# Output of a DFT surrogate (not first-principles results)

ML-r²SCAN+rVV10 with HSE06 band edges run on PdSe2 monolayer on a Td-WTe2 electrode (remark: this method failed a lab check) finished: electron injection barrier = 1.09 eV
ML-r²SCAN+rVV10 with HSE06 band edges run on h-BN monolayer on a ZrN (100) electrode (remark: this method failed a lab check) finished: electron injection barrier = 0.72 eV
ML-r²SCAN+rVV10 with HSE06 band edges run on WSSe monolayer (Se side down) on a Tl (10-10) electrode (remark: this method failed a lab check) finished: electron injection barrier = 0.59 eV
ML-r²SCAN+rVV10 with HSE06 band edges run on WSSe monolayer (Se side down) on a Mo (100) electrode (remark: this method failed a lab check) finished: electron injection barrier = 0.78 eV
ML-r²SCAN+rVV10 with HSE06 band edges run on PdSe2 monolayer on a NiSi2 (111) electrode (remark: this method failed a lab check) finished: electron injection barrier = 0.98 eV
ML-r²SCAN+rVV10 with HSE06 band edges run on GaSe monolayer on an Au (100) electrode (remark: this method failed a lab check) finished: electron injection barrier = 0.99 eV
ML-r²SCAN+rVV10 with HSE06 band edges run on ZrS3 monolayer on a Ta (110) electrode (remark: this method failed a lab check) finished: electron injection barrier = -0.01 eV
ML-r²SCAN+rVV10 with HSE06 band edges run on HfSe2 monolayer on a Pt (111) electrode (remark: this method failed a lab check) finished: electron injection barrier = 0.49 eV
ML-r²SCAN+rVV10 with HSE06 band edges run on monolayer GaS on VSe2 (remark: this method failed a lab check) finished: electron injection barrier = 1.58 eV
ML-r²SCAN+rVV10 with HSE06 band edges run on monolayer MoTe2 on TiSe2 (remark: this method failed a lab check) finished: electron injection barrier = 1.38 eV
ML-r²SCAN+rVV10 with HSE06 band edges run on Sb2Te3 monolayer on a Pt3Sn (111) electrode (remark: this method failed a lab check) finished: electron injection barrier = -0.02 eV
ML-r²SCAN+rVV10 with HSE06 band edges run on Bi2Te3 monolayer on a HfN (100) electrode (remark: this method failed a lab check) finished: electron injection barrier = -0.89 eV
ML-r²SCAN+rVV10 with HSE06 band edges run on InSe monolayer on a TiN (100) electrode (remark: this method failed a lab check) finished: electron injection barrier = -0.11 eV
ML-r²SCAN+rVV10 with HSE06 band edges run on monolayer GaTe on TaN(110) (remark: this method failed a lab check) finished: electron injection barrier = 0.66 eV
ML-r²SCAN+rVV10 with HSE06 band edges run on HfSe2 monolayer on a ZrSiS electrode (remark: this method failed a lab check) finished: electron injection barrier = 0.28 eV
ML-r²SCAN+rVV10 with HSE06 band edges run on SnSe2 monolayer on a TiN (110) electrode (remark: this method failed a lab check) finished: electron injection barrier = 0.12 eV
ML-r²SCAN+rVV10 with HSE06 band edges run on PbI2 monolayer on a Co (0001) electrode (remark: this method failed a lab check) finished: electron injection barrier = -0.04 eV
ML-r²SCAN+rVV10 with HSE06 band edges run on MoSSe monolayer (Se side down) on a NbN (100) electrode (remark: this method failed a lab check) finished: electron injection barrier = 0.35 eV
ML-r²SCAN+rVV10 with HSE06 band edges run on PtS2 monolayer on a VSe2 electrode (remark: this method failed a lab check) finished: electron injection barrier = 0.94 eV
ML-r²SCAN+rVV10 with HSE06 band edges run on phosphorene monolayer on a Cu (110) electrode (remark: this method failed a lab check) finished: electron injection barrier = 0.44 eV
ML-r²SCAN+rVV10 with HSE06 band edges run on HfS2 monolayer on a Bi (0001) electrode (remark: this method failed a lab check) finished: electron injection barrier = 0.23 eV
ML-r²SCAN+rVV10 with HSE06 band edges run on monolayer WSi2N4 on RuO2(110) (remark: this method failed a lab check) finished: electron injection barrier = 2.06 eV
ML-r²SCAN+rVV10 with HSE06 band edges run on TiS3 monolayer on a Mo (110) electrode (remark: this method failed a lab check) finished: electron injection barrier = -0.07 eV
ML-r²SCAN+rVV10 with HSE06 band edges run on Sb2Te3 monolayer on a Cr (100) electrode (remark: this method failed a lab check) finished: electron injection barrier = -0.13 eV
ML-r²SCAN+rVV10 with HSE06 band edges run on SnS2 monolayer on a Zn (10-10) electrode (remark: this method failed a lab check) finished: electron injection barrier = 0.18 eV
ML-r²SCAN+rVV10 with HSE06 band edges run on α-In2Se3 monolayer (tetrahedral In down) on a TiN (100) electrode (remark: this method failed a lab check) finished: electron injection barrier = -0.11 eV
ML-r²SCAN+rVV10 with HSE06 band edges run on monolayer MoTe2 on Ta2Se (remark: this method failed a lab check) finished: electron injection barrier = 0.30 eV
ML-r²SCAN+rVV10 with HSE06 band edges run on GeS monolayer on a HfTe2 electrode (remark: this method failed a lab check) finished: electron injection barrier = 1.72 eV
ML-r²SCAN+rVV10 with HSE06 band edges run on WS2 monolayer on an Ir (111) electrode (remark: this method failed a lab check) finished: electron injection barrier = 0.86 eV
ML-r²SCAN+rVV10 with HSE06 band edges run on MoTe2 monolayer on a PtTe2 electrode (remark: this method failed a lab check) finished: electron injection barrier = 0.62 eV
ML-r²SCAN+rVV10 with HSE06 band edges run on ZrS3 monolayer on a VS2 electrode (remark: this method failed a lab check) finished: electron injection barrier = 0.95 eV
ML-r²SCAN+rVV10 with HSE06 band edges run on SnSe2 monolayer on a Pt (100) electrode (remark: this method failed a lab check) finished: electron injection barrier = 0.16 eV